Values estimated by a neural network for materials that may not exist:

[ML-r2SCAN] Pd2CdGa (No. 76), (110) facet: E_surf = 1.10 J m⁻²
[ML-r2SCAN] Eu2PbO4 (No. 92): ε(0) = 23.5
[ML-r2SCAN] Ti (Fm-3m), dilute Zr solute: heat of solution with respect to the pure elemental solute = 0.36 eV
[ML-r2SCAN] SrFe6Ge6 (No. 191), (10-10) facet: E_vac − E_VBM = 3.86 eV
[ML-r2SCAN+U] LuCoIrO6 (No. 102), evaluated at temperature T = 300 K: phonon thermal conductivity of the isotopically pure crystal = 6.8 W/(m·K)
[ML-HSE06 with spin–orbit coupling] InP/ZnTe, coherently strained to (001)-oriented GaSb (remark: this method failed a lab check): electron barrier from the first layer into the second layer = 1.11 eV
[ML-HSE06] C10H8O8Be (No. 15): predicted band-gap energy = 3.64 eV
[ML-r2SCAN with HSE06 band edges] MoNi4 in contact with ZnSe(001) (remark: this method failed a lab check): n-type Schottky barrier = 1.40 eV
[ML-r2SCAN] Ca2Pd3In (No. 166), (11-20) facet: WF = 3.59 eV
[ML-r2SCAN] Li2SO4 (No. 91): electron effective mass m* = 0.63 m_0
[ML-HSE06] MgB9N (No. 166): optical permittivity ε_opt = 6.71
[ML-r2SCAN] Hf2IrGe (P21/m): predicted band-gap energy = 0.00 eV
[ML-r2SCAN] Na2NbPO6 (Ima2): E_form = -2.56 eV atom⁻¹
[ML-r2SCAN+rVV10] Sr(001) on ZrO2-ended BaZrO3(001) (cubic perovskite structure) (remark: this method failed a lab check): W_sep = 1.19 J m⁻²
[ML-r2SCAN] Fe6GaH (No. 64): predicted band-gap energy = 0.00 eV
[ML-r2SCAN] amorphous ZnGaSnOx (Zn:Ga:Sn = 56:23:21) (remark: a learned potential made the glass): zero-frequency dielectric constant = 13.4
[ML-r2SCAN] SnTaF7 (No. 11), evaluated at temperature T = 300 K: phonon thermal conductivity of the isotopically pure crystal = 0.76 W/(m·K)
[ML-HSE06 with spin–orbit coupling] Ga0.25Al0.75Sb/In0.1875Ga0.8125As0.8125P0.1875, coherently strained to (001)-oriented InP (remark: this method failed a lab check): electron barrier from the first layer into the second layer = -0.67 eV
[ML-r2SCAN] Mg3NiPd2 (No. 123): shear modulus = 40.9 GPa
[ML-r2SCAN with HSE06 band edges] Sr2MnAs2 (Cmc21), As vacancy, in the growth that favours it most (remark: further charges may be stable): formation energy for EF in the middle of the band gap = 1.39 eV
[ML-r2SCAN] Zr2B2Si3 (No. 63): plasma frequency ωp = 3.63 eV
[ML-r2SCAN] crystalline Ni3Al on amorphous Al2O3 with 2 O/nm² between them (remark: a learned potential made the glass; this method failed a lab check): effective work function (EWF) = 4.90 eV
[ML-r2SCAN with HSE06 band edges] ZrSnO4 (No. 8), V_Sn center, in the growth regime where the defect forms most readily (remark: further charges may be stable): formation energy for EF in the middle of the band gap = 5.70 eV
[ML-RPBE] Mn2IrPt5 (No. 123), (102) facet: CH3 adsorption energy using the revised PBE functional of Hammer, Hansen and Nørskov = 0.66 eV